Estimates from a network trained on simulations for possibly hypothetical materials (not simulated directly)

## RhZrP2 (Cmcm, #63)
ML-r²SCAN results
volume-specific absorption cross-section σ_abs/V of a small sphere in H₂O (400–700 nm): 13.7 μm²/μm³

## SnCuInAu3 (P2_1/m, #11)
ML-r²SCAN results
volume-specific absorption cross-section σ_abs/V of a small sphere in H₂O (400–700 nm): 13.4 μm²/μm³